Properties predicted by machine learning for materials that may not exist.

Rh(001) deposited on LaGaO3(010) (orthorhombic perovskite type) by ML-r2SCAN+rVV10 (remark: this method failed a lab check) → work of separation (WoS) 2.41 J/m²
Pd(111) deposited on Al2O3(100) (β-gallia structure) by ML-r2SCAN+rVV10 (remark: this method failed a lab check) → work of separation (WoS) 0.78 J/m²
Ba(110) deposited on K-terminated KMgF3(001) (cubic perovskite type) by ML-r2SCAN+rVV10 (remark: this method failed a lab check) → work of separation (WoS) 0.26 J/m²
Ca(001) on HfGeO4(001) (scheelite structure) by ML-r2SCAN+rVV10 (remark: this method failed a lab check) → work of separation (WoS) 2.00 J/m²